Nb$_{2}$VO$_{6}$ [P4$_{2}$/mnm, tetragonal], neutral missing oxygen atom, O-rich | ML-r2SCAN | formation energy 5.94 eV
GeSb$_{2}$Se$_{4}$ [R3m, rhombohedral], antimony self-interstitial | ML-HSE06 (remark: further charges may be stable) | transition level above valence band (+1/0) 0.37 eV
As8Se9S3 [P-1], neutral Se vacancy, Se-rich | ML-r2SCAN+rVV10 | formation energy 0.97 eV
ScAl$_{9}$FeSi$_{4}$ [P2/m, monoclinic] | ML-r2SCAN | resistivity at 300 K 42.6 μΩ cm
(110)-oriented Zr$_{3}$NiN surface [Pm-3m, cubic] | ML-r2SCAN | work function 2.92 eV
Al$_{3}$Te$_{5}$ [P1, triclinic], missing aluminum atom | ML-r2SCAN with HSE06 band edges (remark: further charges may be stable) | transition level above valence band (0/-1) 0.44 eV
Ga$_{2}$O$_{3}$ [R-3c, rhombohedral], diffusion of interstitial oxygen, path: the easiest | ML-HSE06 on a learned potential's paths | migration barrier 0.88 eV
Al$_{0.5}$Ga$_{0.5}$As$_{0.25}$P$_{0.75}$–Ga$_{0.6875}$In$_{0.3125}$P heterointerface grown on GaAs(001) | ML-HSE06 with spin–orbit coupling (remark: this method failed a lab check) | hole barrier from the first layer into the second -0.09 eV